Surrogate-model predictions

## diamond cubic Si (Fd3̄m, cubic), chromium interstitial defect neighboring a nitrogen substitutional
ML-predicted DFT-HSE06 results
remark: shallow levels aren't counted
donor ionization energy (+1/0): 0.91 eV

## w-AlN, zirconium at the aluminum position neighboring tin at the aluminum position
estimated DFT-HSE06 results
remark: shallow levels aren't counted
transition level ε(0/-1) measured down from the CBM: 0.97 eV

## CuAu-I ordered In₀.₅Ga₀.₅As, missing indium atom neighboring lanthanum at the indium position, an ordered alloy
ML-estimated DFT-HSE06 results
remark: shallow levels aren't counted
transition level ε(0/-1) measured down from the CBM: 0.49 eV

## ferroelectric orthorhombic HfO₂, tellurium at the oxygen position neighboring cadmium at the hafnium position
estimated DFT-HSE06 results
remark: shallow levels aren't counted
transition level ε(+6/+4) measured down from the CBM: 5.65 eV